ML estimates for materials that may not exist (not first-principles results):

[ML-r2SCAN on a learned potential's paths] Cu2ScGe2 (I4/mmm), Cu(i) diffusion, path: the easiest: migration barrier = 0.3 eV
[ML-HSE06 on a learned potential's paths] Nb2GdLaO8 (P-1), O vacancy hopping, ion charge: -2, path: the easiest: migration barrier = 0.5 eV
[ML-r2SCAN+U on a learned potential's paths] VKGe2O6 (C2/c), K vacancy hopping, ion charge: 1, path: the easiest: migration barrier = 1.8 eV
[ML-r2SCAN on a learned potential's paths] ZnLiNaTe2 (P3m1), Zn vacancy hopping, ion charge: 1, path: the easiest: migration barrier = 0.9 eV
[ML-HSE06 on a learned potential's paths] NaCl-type beryllium sulfide, S vacancy hopping, ion charge: -2, path: the easiest: migration barrier = 1.7 eV
[ML-r2SCAN+rVV10 on a learned potential's paths] Bi2Mg4O (I4/mmm), Mg(i) diffusion, ion charge: 2, path: the easiest: migration barrier = 0.6 eV
[ML-r2SCAN on a learned potential's paths] HfGe3O8 (P1), O vacancy hopping, ion charge: -2, path: the easiest: migration barrier = 0.8 eV
[ML-HSE06 on a learned potential's paths] N3H12Al2P3O12 (C2/c), Al vacancy hopping, ion charge: 2, path: the easiest: migration barrier = 1.9 eV